At the ML-r2SCAN+rVV10 level, the ML SnSe2/Ta(111) interface shows a unrelaxed work of separation of 7.43 J/m².
At the ML-r2SCAN+rVV10 level, the (100) face of rocksalt RaO shows an ionization potential of 2.92 eV.
At the ML-r2SCAN level, F solute in Pt at 800 K shows a free energy of segregation to grain boundaries of -0.59 eV.
At the ML-r2SCAN level, a neutral Zr vacancy defect (VZr) in ZrTaRu2Si2 (zirconium tantalum ruthenium silicide) in Pm, monoclinic (zirconium chemical potential at its upper limit) shows a formation energy of 4.01 eV.
At the ML-HSE06 level, interstitial H in ZnMoO4·H2O in P-1 (remark: further charges may be stable) shows a transition level above valence band (0/-1) of 4.71 eV.
At the ML-r2SCAN+rVV10 with HSE06 band edges level, interstitial S in PbAl2S4 in Cccm (in the growth that favours it most) (remark: further charges may be stable) shows a formation energy with Fermi level in mid gap of 1.08 eV.
At the ML-r2SCAN+rVV10 level, a-Hf–Mg–Ga–O (17.5 at.% Hf, 12.5 at.% Mg, 9 at.% Ga and 61 at.% O) (remark: a learned potential made the glass) shows a Young's modulus of 134 GPa.
According to ML-r2SCAN, AgCuInAlTe4 in I-4, tetragonal has a mean lattice thermal conductivity with one isotope of each element at 300 K by the Boltzmann equation in r2SCAN of 3.6 W/(m K).
At the ML-r2SCAN with HSE06 band edges level, Pt at the Sn position (PtSn) in Er3CuSnS7 (erbium copper tin sulfide) in P63, hexagonal (remark: further charges may be stable; 4f levels left out) shows a transition level above valence band (0/-1) of 1.18 eV.
According to ML-r2SCAN, the (11-24) face of Sr9Mg3N8 (strontium magnesium nitride) in P-6c2, hexagonal has a surface energy of 0.77 J/m2.
At the ML-HSE06 level, BaSr2(PO4)2 in P-1 shows an electronic permittivity of 2.74.
According to ML-r2SCAN, a neutral O vacancy defect (VO) in K8Rb4Zr2TiO12 in C2/c, monoclinic (oxygen chemical potential at its upper limit) has a formation energy of 5.68 eV.
According to ML-r2SCAN, amorphous FeNbScCr alloy (atomic ratio Fe:Nb:Sc:Cr = 48:19:18:15) (remark: a learned potential made the glass; the modulus is about 15% above a fully relaxed glass's) has a Young's modulus of 96 GPa.
According to ML-r2SCAN with HSE06 band edges, Te at the P position (TeP) in Be2GeSiP4 in I-4, tetragonal (remark: further charges may be stable) has a transition level above valence band (+1/0) of 1.49 eV.
According to ML-r2SCAN, CaTc5Ge (calcium technetium germanide) in Amm2, orthorhombic has a shear modulus of 61 GPa.
At the ML-HSE06 with spin–orbit coupling level, the GaAs1−xSbx (x = 0.625)/In0.125Al0.375Ga0.5Sb interface, pseudomorphic on GaSb(001) (remark: this method failed a lab check) shows an electron barrier from the first layer into the second of 0.70 eV.
According to ML-PBEsol, the Rh-Be-Zn compound Rh2Be2Zn in P4/mbm, tetragonal has a bulk modulus of 195 GPa.
At the ML-r2SCAN+rVV10 with HSE06 band edges level, BeO(11-20) covered by Sr4P2O(001), fit 2 shows a valence offset (film less substrate) of 4.16 eV.
At the ML-HSE06 level, CsRbAg2Te2 (cesium rubidium silver telluride) in C2/m, monoclinic shows an estimated band gap of 1.55 eV.
At the ML-r2SCAN+U level, MnV(P2O7)2 in P1 (remark: without LO-TO splitting) shows a highest zone-center phonon of 1259 cm-1.
At the ML-HSE06 level, Sr4V7TeO22 in P21/c, monoclinic shows an estimated band gap of 1.64 eV.
According to ML-r2SCAN, ZnTe(001) contacted by Pd has an interface energy of -0.07 J/m².
At the ML-r2SCAN level, the Zn-Ir-Au compound Zn2Ir5Au in Pbam, orthorhombic shows an estimated band gap of 0.00 eV.
According to ML-r2SCAN, LaHf2ZrSc10Cu2 in P4/nmm, tetragonal has a plasma frequency of 2.17 eV.